Surrogate-model predictions

compound, theory, remark, W_sep [J/m^2]
trigonal TiSe2(0001) on hexagonal Zr(10-11), estimated r2SCAN+rVV10, -, 2.82
Pnma SrZrO3(001) on Fm-3m ThO2(110), estimated r2SCAN+rVV10, -, 1.27
orthorhombic MoP2(021) on face-centered cubic Ag(110), estimated r2SCAN+rVV10, -, 1.79
B1 KI(100) on ferroelectric orthorhombic HfO2(100), estimated r2SCAN+rVV10, -, 0.52
α-Al(100) on fluorite-type DyH2(111), estimated r2SCAN+rVV10, -, 1.44
CsCl-type VTc(110) on tetragonal Mn2Au(001), estimated r2SCAN+rVV10, -, 4.14
tetragonal Mo5Si3(100) on tetragonal K2PdCl4(001), estimated r2SCAN+rVV10, this method failed a lab check: work of separation, 1.57
hexagonal YCu5(0001) on cubic TbHg(111), estimated r2SCAN+rVV10, -, 2.74
Ccce AuSn4(010) on P63/mmc GaSe(0001), estimated r2SCAN+rVV10, this method failed a lab check: work of separation, 0.31
P63/mmc Tc(0001) on Fm-3m ThN(100), estimated r2SCAN+rVV10, -, 2.86
hexagonal La(0001) on cubic CsHgF3(100), estimated r2SCAN+rVV10, this method failed a lab check: work of separation, 5.25
cubic V3Ge(100) on cubic Ba3SnO(100), estimated r2SCAN+rVV10, -, 1.77
palmierite-type Ba3V2O8(0001) on columbite-type CaNb2O6(100), estimated r2SCAN+rVV10, -, 1.42
matlockite-type NdOCl(001) on trigonal BaMg2Sb2(0001), estimated r2SCAN+rVV10, -, 0.38
cubic PtP2(110) on cubic SiGe(110), estimated r2SCAN+rVV10, -, 2.53
Pm-3m NbO(100) on Pm-3m ScAl3(100), estimated r2SCAN+rVV10, -, 3.58